Estimates only: a machine-learned model predicted what each named method would give, and no value below is a calculation or measurement. Some random noise has been added.

With the surrogate r2SCAN functional, the work of separation (relaxed separated slabs minus the joined interface, per unit area, with the impurity on its preferred side) for the In(101)/zircon-type ScPO4(100) interface with 0.54 ML of O (remark: not checked against measurements) works out to 0.4 J/m².
Estimated binding energy (energy released when two neutral defects form a neutral pair) for an adsorbed Hf atom next to an extra Fe atom on the monolayer in monolayer MoSe2 (surrogate HSE06): 2.32 eV.
For reference, the surrogate HSE06 cumulative binding energy for a vacancy decorated with one Al and three In on adjacent substitutional sites in silicon (remark: all defects neutral) is 6.47 eV.
The short answer is that the surrogate HSE06 neutral-pair binding energy for the Ni_Ge substitutional defect as a nearest neighbour of the Na-on-Ge substitution in Ge (Fd-3m) is about 1.3 eV.
Turning to the 1NN complex of Ti at a site normally held by N with Mg substituting for N in Si2N2O (Cmc21), the surrogate HSE06 binding energy (separated minus paired, all defects neutral) amounts to 0.8 eV.
Surrogate r2SCAN+rVV10 work of separation for a film of Ru(0001) on B-ended aluminium diboride-type HfB2(0001) with Cl at 0.44 monolayer coverage at the interface (remark: this method has passed no lab check, and failed one on pairs that react): 0.8 J/m2.
Within surrogate HSE06, the total binding energy (neutral cluster relative to all its separate neutral parts, positive if bound) for a vacancy decorated with two Se and two Te on adjacent substitutional sites in Si (Fd-3m) comes to 10.7 eV.
The entry for the interface between Co(0001) and Ga2O3(100) (β-gallia structure) containing H at 0.40 monolayer coverage (remark: not checked against measurements) records the surrogate r2SCAN relaxed separation work as 0.33 J/m².
Property: interface segregation energy (referenced to the dopant inside the semiconductor, negative if the best interface site attracts it); system: a substitutional As atom at the interface of Li on SiGe(110) (remark: an idealized interface); surrogate r2SCAN value: -1.4 eV.
What does surrogate r2SCAN give for the interface segregation energy of interstitial Cu at the plane of contact between TiAl2 and Si(001) (remark: an idealized interface)? about -1.37 eV.
Going by surrogate HSE06, the total association energy (energy released when the vacancy and all dopants come together, all species neutral) for a complex of one vacancy and two C on adjoining lattice sites in Si (Fd-3m) should be about 1.0 eV.
Question: For the Nb(110)/rock salt-type LiF(110) interface after the addition of H at a dose of 7.5e14 cm^-2 (remark: not checked against measurements), what is the interfacial work of separation in surrogate r2SCAN? Answer: about 0.5 J/m².
Surrogate HSE06 puts the interstitial trapping energy for one F atom in an interstitial position held at the vacancy-centred B2V cluster in silicon (remark: all defects neutral) at 3.3 eV.
